Surrogate-model predictions

[ML-r2SCAN+rVV10] HfGeTe4 (010) on a La2TiO5 (001) substrate: work of interfacial separation = 0.64 J/m2
[ML-r2SCAN+rVV10] ZrGe (110) on a ZnF2 (100) substrate (remark: this method failed a lab check: work of separation): work of interfacial separation = 1.31 J/m2